ML estimates for known or invented materials:

[ML-r2SCAN+rVV10] Ti3C2Cl2/1L SnSe: energy per unit area to separate the interface into unrelaxed slabs = 0.3 J/m2